Surrogate-model predictions

Compound  Space group  System  Method  Remark  Result
beta-Si3N4  -  complex of Sn substituting for Si and Ta in place of one Si atom  ML-estimated HSE06  shallow levels aren't counted  transition level above valence band (-2/-3) 5.45 eV
CoSi2  -  Ta on Si moving with a neighbouring V_Si, fluorite-type  surrogate r2SCAN  -  migration barrier 2.13 eV
zinc-blende InP  F-43m  Te occupying one P site adjacent to Mg occupying one In site  ML-predicted HSE06  -  binding energy associated with Mg_In(-1) + Te_P(+1) → Mg_In–Te_P(0) 0.52 eV
zinc-blende GaAs  -  substitutional P on the Ga site paired with I occupying one As site at nearest-neighbour distance  ML-predicted HSE06  -  neutral binding energy 1.07 eV
θ-Al2O3  -  Cu substituting for Al next to Mg occupying one Al site  ML-estimated HSE06  -  pair binding energy (Cu_Al(0) + Mg_Al(0) → Cu_Al–Mg_Al(0)) 0.51 eV
rhombohedral LaAlO3  -  interstitial Ge atom in charge state 0  ML-estimated r2SCAN  -  migration barrier 1.01 eV
4H-SiC  -  P on interstitial sites in the 0 charge state  ML-estimated r2SCAN  -  rate-limiting migration barrier 1.51 eV
2H-AlN  -  lithium at an aluminum site paired with a Ni_i interstitial  ML-HSE06  shallow levels aren't counted  ε(-1/-2) referenced to the valence band edge 4.04 eV
Y3Al5O12  Ia-3d  As migration by the interstitial mechanism, garnet, charge +3  ML-predicted r2SCAN  -  diffusion barrier 1.23 eV
monoclinic HfO2  P21/c  nearest-neighbour configuration of an extra F atom between lattice sites and the Cr_i defect  ML-predicted HSE06  -  Fermi-level-dependent binding energy at mid-gap 0.79 eV
hexagonal BN  -  substitutional Sc on the B sublattice next to a Sc_B substitution  ML-predicted HSE06  -  binding energy associated with Sc_B(-1) + Sc_B(0) → Sc_B–Sc_B(-1) 0.73 eV
BAs  F-43m  cadmium migration by the vacancy mechanism, zinc-blende, on B's site, paired with a vacancy of B, charge -2  ML-predicted r2SCAN  -  rate-limiting migration barrier 3.68 eV
zinc-blende SiGe  F-43m  B on Si's site next to Sn on Si's site, an ordered alloy  estimated HSE06  -  binding energy for all-neutral constituents 0.09 eV
monoclinic ZrO2  -  Nb substituting for Zr and Ba at a site normally held by Zr side by side  estimated HSE06  -  complex binding energy for total charge -2 0.2 eV
bcc Nb  -  vacancy-assisted Cr on Nb sites (with V_Nb)  ML-predicted r2SCAN  -  activation energy for migration 1.02 eV
diamond  -  extra, interstitial K atom beside In in place of one C atom  ML-estimated HSE06  -  complex binding energy for total charge 0 1.41 eV